Estimates, from a fitted model

# ML-estimated electron affinity [electron-volts]; ML-estimated bandgap [eV]; ML-estimated formation enthalpy [eV/atom]; ML-estimated incompressibility [gigapascals]; ML-estimated thermal conductivity [W/(m K)]
Ge3MoO5 is 3.52 2.60 -1.6 47 5.1
H6C2TeSCl2 is 3.33 2.78 -0.19 10 1.27
CsCu is 1.72 2.35 0.10 8 4.07
In0.8899Ni0.0371S is 4.47 1.13 -0.65 46 1.18
Ba3P2 is 1.91 1.09 -1.2 34 0.98
Al2BaGeSe6 is 3.46 2.54 -1.2 35 0.69
Li0.5Zn1.12Ge0.88Ga0.5N3 is 3.48 2.91 -0.43 150 9.8
CsPt2O3 (R-3m) is 2.61 1.22 -0.9 51 3.93
Cl6FeK3 is 4.23 2.23 -1.8 19 1.42
SF3 is 3.47 5.56 -1.6 7.0 1.45
Cs2PS3 is 1.04 3.82 -1.2 15 0.71
ORb3 is 2.10 1.81 -0.9 9 12.3
F20Sb3TlZr is 4.05 5.51 -2.6 17 1.01
PtSe is 4.90 0.76 -0.32 100 11.3
Na4SrSb2 is 1.87 1.28 -0.69 26 1.74
Zn1.4Ge0.6O2 is 3.63 3.20 -1.7 90 4.04
CsCa0.98Tm0.02Br2.45I0.55 is 1.20 6.08 -2.2 16 0.61
Cu3As0.52Sb0.48S4 is 4.89 1.04 -0.26 76 2.50
BaC8Ga8Pt2Rb2 is 2.88 1.45 -0.10 75 3.66
EuRb2Se4Sn is 3.43 1.85 -1.4 21 0.77
As3Ga7P4 is 3.91 2.03 -0.47 80 21.9
Ir3Sb7 is 4.51 0.54 -0.43 140 11.7
Cs2Se5Sn2 is 3.17 1.91 -0.9 14 0.54
InH4C2N3O2 is 3.00 3.67 -0.45 19 1.77
cubic Cl3RbSn (Pm-3m, No. 221) is 3.52 2.83 -1.6 22 1.07
Al0.96In0.04Sb is 3.81 1.65 -0.24 56 20.3
I0.02C0.98O2 (Pa-3) is 2.62 6.33 -1.3 8 5.3
BaCu2Pd2S6Sn is 4.05 1.20 -0.78 59 0.99
AsCsNa2 is 1.37 0.70 -0.50 20 0.87